Values estimated by a neural network for real and hypothetical materials (not calculations)

- orthorhombic Ba$_{5}$CaZn$_{17}$ (Immm, no. 71), (103) face: ML-DFT-r2SCAN workfunction 2.87 eV
- ZnO/Al0.3125Ga0.6875N on GaN(0001): ML-HSE06 with spin–orbit coupling (remark: this method failed a lab check) conduction band discontinuity ΔE$_{c}$ (positive if higher in Al$_{0.3125}$Ga$_{0.6875}$N) 0.73 eV
- cubic InP (F-43m, no. 216), antimony replacing indium, in the growth that favours it most: ML-r2SCAN+rVV10 with HSE06 band edges (remark: further charges may be stable) defect formation energy E^f for a mid-gap Fermi level 1.14 eV
- tetragonal Bi$_{2}$O$_{2}$Se(112) covered by cubic CuBr(110): ML-r2SCAN+rVV10 with HSE06 band edges valence band discontinuity ΔE$_{v}$ (positive if higher in CuBr) 0.59 eV
- Zn3TeSe2 (I-4m2): ML-G0W0 with spin-orbit coupling predicted bandgap 2.28 eV
- δ-AlO(OH) (Pmn2$_{1}$, no. 31): ML-DFT-HSE06 predicted bandgap 7.90 eV
- P2Br4 (P-1): ML-r2SCAN+rVV10 average lattice thermal conductivity κ$_{L}$ at 300 K without isotope scattering (Boltzmann transport equation, r2SCAN) 0.60 W m-1 K-1
- triclinic Ba$_{2}$NbO(SbO$_{4}$)$_{2}$F (P1, no. 1), (101) face: ML-DFT-r2SCAN surface energy per unit area 0.88 J m⁻²